{"compound": "FeAg₂GeS₄", "space_group": "I4̄, tetragonal", "system": "absolute temperature 300 K", "method": "ML-DFT (r2SCAN)", "lattice thermal conductivity κ_pure of isotopically pure material [W/mK]": 0.83}
{"compound": "Ba3Ga2Te2S4", "space_group": "Imm2", "system": "temperature: 300", "method": "ML-DFT (r2SCAN)", "isotopically pure average lattice thermal conductivity at room temperature (r2SCAN, BTE) [W/mK]": 1.40}
{"compound": "FeEu₂Cl₆", "space_group": "Fm3̄m, cubic", "system": "absolute temperature 300 K", "method": "ML-DFT (r2SCAN)", "lattice thermal conductivity κ_pure of isotopically pure material [W/mK]": 0.86}
{"compound": "Ca2CdHgSeS5", "space_group": "P-43m", "system": "at 300 K", "method": "ML-r2SCAN+rVV10", "lattice thermal conductivity κ_pure of isotopically pure material [W/mK]": 1.09}
{"compound": "TcCu₃Co₉B₂₁I₃O₄₃", "space_group": "P2₁/c, monoclinic", "system": "absolute temperature 300 K", "method": "ML-r2SCAN+U", "lattice thermal conductivity κ_pure of isotopically pure material [W/mK]": 4.5}
{"compound": "MoSe₂I₂", "space_group": "C2/m, monoclinic", "system": "absolute temperature 300 K", "method": "ML-r2SCAN+rVV10", "lattice thermal conductivity κ_pure of isotopically pure material [W/mK]": 2.34}
{"compound": "RaBPO₅", "space_group": "P3₂21, trigonal", "method": "ML-DFT (r2SCAN)", "isotopically pure average lattice thermal conductivity at room temperature (r2SCAN, BTE) [W/mK]": 2.33}
{"compound": "Ga₂Cd₃Se₆", "space_group": "R3, rhombohedral", "method": "ML-DFT (r2SCAN)", "isotopically pure average lattice thermal conductivity at room temperature (r2SCAN, BTE) [W/mK]": 2.32}
{"compound": "GaSi₄PSe₈S₂", "space_group": "P1̄, triclinic", "system": "absolute temperature 300 K", "method": "ML-r2SCAN+rVV10", "lattice thermal conductivity κ_pure of isotopically pure material [W/mK]": 2.53}
{"compound": "YBiSe3", "space_group": "P21/m", "system": "at 300 K", "method": "ML-DFT (r2SCAN)", "lattice thermal conductivity κ_pure of isotopically pure material [W/mK]": 1.93}
{"compound": "NbCrGa2Si2Se7O4", "space_group": "R-3m", "method": "ML-DFT (r2SCAN)", "isotopically pure average lattice thermal conductivity at room temperature (r2SCAN, BTE) [W/mK]": 8.2}
{"compound": "Fe₄MnCdO₈", "space_group": "F4̄3m, cubic", "system": "absolute temperature 300 K", "method": "ML-r2SCAN+U", "lattice thermal conductivity κ_pure of isotopically pure material [W/mK]": 12.5}
{"compound": "MgMnAs4O12", "space_group": "C2/c", "system": "at 300 K", "method": "ML-r2SCAN+U", "lattice thermal conductivity κ_pure of isotopically pure material [W/mK]": 2.62}
{"compound": "Ga₂In₂SrTe₅S₂", "space_group": "Cccm, orthorhombic", "system": "absolute temperature 300 K", "method": "ML-r2SCAN+rVV10", "lattice thermal conductivity κ_pure of isotopically pure material [W/mK]": 0.97}
{"compound": "NaKO", "space_group": "P4/nmm, tetragonal", "method": "ML-DFT (r2SCAN)", "isotopically pure average lattice thermal conductivity at room temperature (r2SCAN, BTE) [W/mK]": 2.49}
{"compound": "Th₃Sr₂Na₂N₆", "space_group": "R3̄m, rhombohedral", "system": "absolute temperature 300 K", "method": "ML-DFT (r2SCAN)", "lattice thermal conductivity κ_pure of isotopically pure material [W/mK]": 5.0}
{"compound": "CoTaMgGd₂SrO₉", "space_group": "Pc, monoclinic", "method": "ML-DFT (r2SCAN)", "isotopically pure average lattice thermal conductivity at room temperature (r2SCAN, BTE) [W/mK]": 4.2}
{"compound": "TiBaSi₂O₇", "space_group": "C2, monoclinic", "system": "absolute temperature 300 K", "method": "ML-DFT (r2SCAN)", "lattice thermal conductivity κ_pure of isotopically pure material [W/mK]": 4.5}
{"compound": "Hf15Te8Se10S12", "space_group": "Cc", "method": "ML-r2SCAN+rVV10", "isotopically pure average lattice thermal conductivity at room temperature (r2SCAN, BTE) [W/mK]": 4.2}
{"compound": "ordered MgTe₀.₂₅Se₀.₇₅", "space_group": "I4̄2m, tetragonal", "system": "temperature: 300", "method": "ML-DFT (r2SCAN)", "isotopically pure average lattice thermal conductivity at room temperature (r2SCAN, BTE) [W/mK]": 13.4}
{"compound": "BaGeOS", "space_group": "Cmcm, orthorhombic", "system": "absolute temperature 300 K", "method": "ML-DFT (r2SCAN)", "lattice thermal conductivity κ_pure of isotopically pure material [W/mK]": 2.66}
{"compound": "Li2BeSiS4", "space_group": "I-4", "system": "temperature: 300", "method": "ML-r2SCAN+rVV10", "isotopically pure average lattice thermal conductivity at room temperature (r2SCAN, BTE) [W/mK]": 17.2}
{"compound": "HfSr₂O₄", "space_group": "Pbca, orthorhombic", "system": "absolute temperature 300 K", "method": "ML-DFT (r2SCAN)", "lattice thermal conductivity κ_pure of isotopically pure material [W/mK]": 3.10}
{"compound": "TiBa₂SiN₄", "space_group": "P1̄, triclinic", "method": "ML-r2SCAN+rVV10", "isotopically pure average lattice thermal conductivity at room temperature (r2SCAN, BTE) [W/mK]": 4.1}